# Machine-learning estimates for known or invented materials

| compound | space group | functional | elastic stiffness constant C44 [GPa] |
|---|---|---|---|
| Ca2B4CO10 | Cmc21 | ML-r²SCAN | 84.3 |